Estimates for ideal, clean interfaces

ML-r2SCAN+rVV10 run on Fm-3m Pd(100) on I4/mmm Hf3Te2(001) finished: work of separation W_sep = 1.7 J/m²
ML-r2SCAN+rVV10 run on Ga(010)/KCl(001) (rock salt type) interface (remark: this method failed a lab check: a work of adhesion's change between two substrates) finished: work of separation W_sep = 0.3 J/m²
ML-r2SCAN+rVV10 run on TaTe2(20-1) [C2/m] with a Pt(111) [Fm-3m] overlayer finished: work of separation W_sep = 1.6 J/m²
ML-r2SCAN+rVV10 run on ZrAl3(101) [I4/mmm] with a TiSb2(101) [I4/mcm] overlayer finished: work of separation W_sep = 2 J/m²